Properties predicted by machine learning for known or invented materials.

ML-r²SCAN+U and HSE06 run on orthorhombic sodium vanadyl phosphate (space group P212121) finished: maximum energy harvesting figure of merit = 0.63 GPa
ML-r2SCAN run on orthorhombic B16IrRu7 (space group Pmm2) finished: ε″ (interband, 1.5 eV) = 15.4